1. SrSn0.75Ti0.25O3–LaAl0.5Lu0.5O3 heterointerface, (001) orientation, at the in-plane lattice constant of KNbO3: an ML model of a dielectric-dependent hybrid + SOC (remark: this method failed a lab check) conduction-band edge of LaAl0.5Lu0.5O3 above that of SrSn0.75Ti0.25O3 1.93 eV
2. β-(Al0.75In0.25)2O3–β-(Al0.375Ga0.625)2O3 heterointerface, (010) orientation, at the in-plane lattice constant of β-Al0.25Ga1.75O3: an ML model of a dielectric-dependent hybrid + SOC (remark: this method failed a lab check) conduction-band edge of β-Al0.75Ga1.25O3 above that of β-Al1.5In0.5O3 0.01 eV
3. Ca0.5Pb0.5ZrO3–La0.5Bi0.5LuO3 heterointerface, (001) orientation, at the in-plane lattice constant of SrTiO3: an ML model of a dielectric-dependent hybrid + SOC (remark: this method failed a lab check) conduction-band edge of La0.5Bi0.5LuO3 above that of Ca0.5Pb0.5ZrO3 -0.64 eV
4. β-AlIn0.5Ga0.5O3–β-AlGaO3 heterointerface, (010) orientation, at the in-plane lattice constant of β-AlIn0.25Ga0.75O3: an ML model of a dielectric-dependent hybrid + SOC (remark: this method failed a lab check) conduction-band edge of β-AlGaO3 above that of β-AlIn0.5Ga0.5O3 1.12 eV
5. β-(Al0.75In0.25)2O3–β-AlIn0.25Ga0.75O3 heterointerface, (010) orientation, at the in-plane lattice constant of β-Al0.75Ga1.25O3: an ML model of a dielectric-dependent hybrid + SOC (remark: this method failed a lab check) conduction-band edge of β-AlIn0.25Ga0.75O3 above that of β-Al1.5In0.5O3 -0.16 eV
6. LaGaO3–NaTaO3 heterointerface, (001) orientation, at the in-plane lattice constant of KSbO3: an ML model of a dielectric-dependent hybrid + SOC (remark: this method failed a lab check) conduction-band edge of NaTaO3 above that of LaGaO3 -1.48 eV
7. PbZr0.25Sn0.75O3–PbHf0.75Ti0.25O3 heterointerface, (001) orientation, at the in-plane lattice constant of PrScO3: an ML model of a dielectric-dependent hybrid + SOC (remark: this method failed a lab check) conduction-band edge of PbHf0.75Ti0.25O3 above that of PbZr0.25Sn0.75O3 0.08 eV
8. Sr0.5Pb0.5ZrO3–KTa0.25Nb0.75O3 heterointerface, (001) orientation, at the in-plane lattice constant of PbHf0.75Sn0.25O3: an ML model of a dielectric-dependent hybrid + SOC (remark: this method failed a lab check) conduction-band edge of KTa0.25Nb0.75O3 above that of Sr0.5Pb0.5ZrO3 -2.14 eV
9. K0.5Na0.5Ta0.75Nb0.25O3/Sr0.5Pb0.5TiO3 on Ba0.5Sr0.5Sn0.25Ge0.75O3(001): an ML model of a dielectric-dependent hybrid + SOC (remark: this method failed a lab check) conduction-band edge of Sr0.5Pb0.5TiO3 above that of K0.5Na0.5Ta0.75Nb0.25O3 0.10 eV
10. Sr0.5Pb0.5SnO3–K0.5Na0.5Ta0.75Nb0.25O3 heterointerface, (001) orientation, at the in-plane lattice constant of SrTiO3: an ML model of a dielectric-dependent hybrid + SOC (remark: this method failed a lab check) conduction-band edge of K0.5Na0.5Ta0.75Nb0.25O3 above that of Sr0.5Pb0.5SnO3 -0.54 eV
11. PbHf0.75Ti0.25O3/NaTaO3 on LaAlO3(001): an ML model of a dielectric-dependent hybrid + SOC (remark: this method failed a lab check) conduction-band edge of NaTaO3 above that of PbHf0.75Ti0.25O3 0.09 eV
12. KTaO3–PbHf0.75Ti0.25O3 heterointerface, (001) orientation, at the in-plane lattice constant of LaAl0.75Lu0.25O3: an ML model of a dielectric-dependent hybrid + SOC (remark: this method failed a lab check) conduction-band edge of PbHf0.75Ti0.25O3 above that of KTaO3 0.40 eV
13. Sr0.5Pb0.5Hf0.5Sn0.5O3/BaGeO3 on PbSnO3(001): an ML model of a dielectric-dependent hybrid + SOC (remark: this method failed a lab check) conduction-band edge of BaGeO3 above that of Sr0.5Pb0.5Hf0.5Sn0.5O3 -3.18 eV
14. β-AlIn0.25Ga0.75O3–β-AlIn0.5Ga0.5O3 heterointerface, (001) orientation, at the in-plane lattice constant of β-Al0.5Ga1.5O3: an ML model of a dielectric-dependent hybrid + SOC (remark: this method failed a lab check) conduction-band edge of β-AlIn0.5Ga0.5O3 above that of β-AlIn0.25Ga0.75O3 -0.44 eV
15. PbTiO3–Ba0.5Ca0.5SnO3 heterointerface, (001) orientation, at the in-plane lattice constant of PrScO3: an ML model of a dielectric-dependent hybrid + SOC (remark: this method failed a lab check) conduction-band edge of Ba0.5Ca0.5SnO3 above that of PbTiO3 -0.04 eV
16. KTa0.5Nb0.5O3–SrZr0.25Ti0.75O3 heterointerface, (001) orientation, at the in-plane lattice constant of PbTiO3: an ML model of a dielectric-dependent hybrid + SOC (remark: this method failed a lab check) conduction-band edge of SrZr0.25Ti0.75O3 above that of KTa0.5Nb0.5O3 0.44 eV
17. β-(Al0.75In0.25)2O3–β-(Al0.625Ga0.375)2O3 heterointerface, (010) orientation, at the in-plane lattice constant of β-Ga2O3: an ML model of a dielectric-dependent hybrid + SOC (remark: this method failed a lab check) conduction-band edge of β-Al1.25Ga0.75O3 above that of β-Al1.5In0.5O3 0.49 eV
18. SrSnO3–LaAl0.5Sc0.5O3 heterointerface, (001) orientation, at the in-plane lattice constant of BaTiO3: an ML model of a dielectric-dependent hybrid + SOC (remark: this method failed a lab check) conduction-band edge of LaAl0.5Sc0.5O3 above that of SrSnO3 2.49 eV
19. β-(Al0.25Ga0.75)2O3–β-Al0.75In0.5Ga0.75O3 heterointerface, (010) orientation, at the in-plane lattice constant of β-Y2O3: an ML model of a dielectric-dependent hybrid + SOC (remark: this method failed a lab check) conduction-band edge of β-Al0.75In0.5Ga0.75O3 above that of β-Al0.5Ga1.5O3 -0.35 eV
20. SrZrO3–PbZr0.5Hf0.5O3 heterointerface, (001) orientation, at the in-plane lattice constant of LaScO3: an ML model of a dielectric-dependent hybrid + SOC (remark: this method failed a lab check) conduction-band edge of PbZr0.5Hf0.5O3 above that of SrZrO3 -1.36 eV
21. KTa0.5Nb0.5O3–CaHf0.5Sn0.5O3 heterointerface, (001) orientation, at the in-plane lattice constant of PbTiO3: an ML model of a dielectric-dependent hybrid + SOC (remark: this method failed a lab check) conduction-band edge of CaHf0.5Sn0.5O3 above that of KTa0.5Nb0.5O3 3.08 eV
22. β-Al0.5In0.5GaO3–β-(Al0.125Ga0.875)2O3 heterointerface, (−201) orientation, at the in-plane lattice constant of β-Al0.25Ga1.75O3: an ML model of a dielectric-dependent hybrid + SOC (remark: this method failed a lab check) conduction-band edge of β-Al0.25Ga1.75O3 above that of β-Al0.5In0.5GaO3 0.12 eV
23. K0.5Na0.5TaO3/PbZr0.25Ti0.75O3 on LaScO3(001): an ML model of a dielectric-dependent hybrid + SOC (remark: this method failed a lab check) conduction-band edge of PbZr0.25Ti0.75O3 above that of K0.5Na0.5TaO3 -0.33 eV
24. KNbO3–Y0.5Bi0.5Sc0.25In0.75O3 heterointerface, (001) orientation, at the in-plane lattice constant of KTa0.75Nb0.25O3: an ML model of a dielectric-dependent hybrid + SOC (remark: this method failed a lab check) conduction-band edge of Y0.5Bi0.5Sc0.25In0.75O3 above that of KNbO3 2.10 eV
25. β-Al0.25In0.5Ga1.25O3–β-(Al0.375Ga0.625)2O3 heterointerface, (−201) orientation, at the in-plane lattice constant of β-Al0.25Ga1.75O3: an ML model of a dielectric-dependent hybrid + SOC (remark: this method failed a lab check) conduction-band edge of β-Al0.75Ga1.25O3 above that of β-Al0.25In0.5Ga1.25O3 0.68 eV
26. β-Al1.5Ga0.5O3/β-Al0.75Ga1.25O3 on β-Ga2O3(001): an ML model of a dielectric-dependent hybrid + SOC (remark: this method failed a lab check) conduction-band edge of β-Al0.75Ga1.25O3 above that of β-Al1.5Ga0.5O3 -0.64 eV
27. LaGa0.75Sc0.25O3–SrHfO3 heterointerface, (001) orientation, at the in-plane lattice constant of AgTaO3: an ML model of a dielectric-dependent hybrid + SOC (remark: this method failed a lab check) conduction-band edge of SrHfO3 above that of LaGa0.75Sc0.25O3 -0.52 eV
28. β-Al0.75In0.5Ga0.75O3–β-AlIn0.5Ga0.5O3 heterointerface, (010) orientation, at the in-plane lattice constant of β-In0.25Ga1.75O3: an ML model of a dielectric-dependent hybrid + SOC (remark: this method failed a lab check) conduction-band edge of β-AlIn0.5Ga0.5O3 above that of β-Al0.75In0.5Ga0.75O3 0.08 eV
29. β-(Al0.375Ga0.625)2O3–β-(Al0.625Ga0.375)2O3 heterointerface, (−201) orientation, at the in-plane lattice constant of β-Al0.5Ga1.5O3: an ML model of a dielectric-dependent hybrid + SOC (remark: this method failed a lab check) conduction-band edge of β-Al1.25Ga0.75O3 above that of β-Al0.75Ga1.25O3 0.46 eV
30. β-Ga2O3–β-AlIn0.25Ga0.75O3 heterointerface, (−201) orientation, at the in-plane lattice constant of β-Al0.25Ga1.75O3: an ML model of a dielectric-dependent hybrid + SOC (remark: this method failed a lab check) conduction-band edge of β-AlIn0.25Ga0.75O3 above that of β-Ga2O3 0.63 eV
31. β-(Al0.375Ga0.625)2O3–β-Al0.75In0.5Ga0.75O3 heterointerface, (−201) orientation, at the in-plane lattice constant of β-Al0.75Ga1.25O3: an ML model of a dielectric-dependent hybrid + SOC (remark: this method failed a lab check) conduction-band edge of β-Al0.75In0.5Ga0.75O3 above that of β-Al0.75Ga1.25O3 -0.49 eV
32. Ba0.5Sr0.5Zr0.5Hf0.5O3–BaSn0.5Ge0.5O3 heterointerface, (001) orientation, at the in-plane lattice constant of BaSnO3: an ML model of a dielectric-dependent hybrid + SOC (remark: this method failed a lab check) conduction-band edge of BaSn0.5Ge0.5O3 above that of Ba0.5Sr0.5Zr0.5Hf0.5O3 -3.65 eV